## lithium gallium chromium oxide Li4GaCr3O8 in P2/m
ML-r²SCAN+U and HSE06 results
static relative permittivity: 14

## ReTe2 in P-1, interstitial Ni
an ML model of the study of a defect (r²SCAN+rVV10, against HSE06's band edges) results
remark: further charges may be stable
defect formation energy at mid-gap under the most favorable growth conditions: 1.3 eV

## gallium aluminum antimonide Ga2AlSb3 in C2
ML-HSEsol results
clamped-ion dielectric permittivity ε(∞): 12

## La12Sc9In6Si12Ni2 in Immm
ML-DFT (r2SCAN) results
electron-phonon resistivity at 300 K: 170 μΩ cm